Estimated by a model fitted to DFT

tetragonal yttrium disilicide (103) deposited on orthorhombic AgCu2PS4 (110) was studied in estimated r2SCAN+rVV10 (remark: this method failed a lab check: work of separation), where its ideal work of separation equals 0.81 J/m2. hexagonal ruthenium (10-10) deposited on D03 LaMg3 (110) was studied in estimated r2SCAN+rVV10, where its ideal work of separation equals 3.57 J/m2. orthorhombic hafnium disilicide (010) deposited on rhombohedral thallium bismuth sulfide (10-11) was studied in estimated r2SCAN+rVV10 (remark: this method failed a lab check: work of separation), where its ideal work of separation equals 1.53 J/m2. bismuth (0001)/rock salt-structured calcium oxide (110) was studied in estimated r2SCAN+rVV10 (remark: this method failed a lab check: a work of adhesion's change between two substrates), where its ideal work of separation equals 0.63 J/m2. monoclinic HgCdO2 (11-1) deposited on orthorhombic calcium chloride (100) was studied in estimated r2SCAN+rVV10, where its ideal work of separation equals 0.83 J/m2. Within estimated r2SCAN+rVV10, cubic platinum diphosphide (110) deposited on monoclinic alumina (100) is found to have an ideal work of separation of 0.35 J/m2. rock-salt indium monotelluride (100) deposited on cubic gallium antimonide (100) was studied in estimated r2SCAN+rVV10 (remark: this method failed a lab check: work of separation), where its ideal work of separation equals 0.71 J/m2. half-Heusler lithium zinc phosphide (110) deposited on orthorhombic lanthanum gallate (100) was studied in estimated r2SCAN+rVV10, where its ideal work of separation equals 1.55 J/m2. Within estimated r2SCAN+rVV10, CrB-type nickel monoboride (010) deposited on tetragonal trinickel phosphide (100) is found to have an ideal work of separation of 3.26 J/m2. Within estimated r2SCAN+rVV10, hexagonal AuSn (0001) deposited on orthorhombic germanium monosulfide (001) (remark: this method failed a lab check: work of separation) is found to have an ideal work of separation of 0.77 J/m2. Pm-3m TiTc(100) on P63/mmc MoTe2(0001) was studied in estimated r2SCAN+rVV10 (remark: this method failed a lab check: work of separation), where its ideal work of separation equals 1.63 J/m2. tetragonal Nb5Se4 (110) deposited on L12 trinickel silicide (110) was studied in estimated r2SCAN+rVV10, where its ideal work of separation equals 2.45 J/m2. Pm-3m Ba3SnO(111) on Pmn21 Cu2CdSiSe4(010) was studied in estimated r2SCAN+rVV10 (remark: this method failed a lab check: work of separation), where its ideal work of separation equals 1.24 J/m2. Within estimated r2SCAN+rVV10, tetragonal copper dialuminide (110) deposited on D03 triiron aluminide (110) is found to have an ideal work of separation of 3.08 J/m2. orthorhombic Sr3As4 (110) deposited on sulvanite-type copper tantalum telluride (100) was studied in estimated r2SCAN+rVV10, where its ideal work of separation equals 0.91 J/m2. Within estimated r2SCAN+rVV10, tetragonal V8N (100) deposited on cubic hafnium nitride (100) is found to have an ideal work of separation of 3.66 J/m2.